Approximate values from a learned model for real and hypothetical materials

| crystal | space group | method | 589 nm refractive index |
|---|---|---|---|
| LiNaBaBr4 | Imma | ML-r2SCAN+rVV10 shifted to the HSE06 gap | 1.75 |
| CaGeS2 | Pmn21 | ML-r2SCAN shifted to the HSE06 gap | 3.57 |
| Ca2CoOsO6 | P21/m | ML-r2SCAN+U | 2.89 |
| Li2YBiS4 | P2/m | ML-r2SCAN shifted to the HSE06 gap | 2.84 |
| Ba2ZnSb2 | Cmc21 | ML-r2SCAN+rVV10 shifted to the HSE06 gap | 4.11 |
| LaTb3Mg6Se3S9 | P21/m | ML-r2SCAN shifted to the HSE06 gap | 2.52 |
| FrBrF2 | P1 | ML-r2SCAN shifted to the HSE06 gap+SOC | 1.64 |
| K2SiO3 | C2/m | ML-r2SCAN+rVV10 shifted to the HSE06 gap | 1.56 |
| Hg3Te2IBr | C2/m | ML-r2SCAN+rVV10 shifted to the HSE06 gap | 3.17 |
| RbTl3F6 | Fm-3m | ML-r2SCAN shifted to the HSE06 gap | 1.72 |
| CuH30C30N6O2F6 | P1 | ML-r2SCAN+rVV10 shifted to the HSE06 gap | 1.69 |
| Cu2CdGeSeS3 | Pmn21 | an ML model of an independent-particle absorption spectrum (r2SCAN+rVV10, shifted to HSE06's gap) | 3.00 |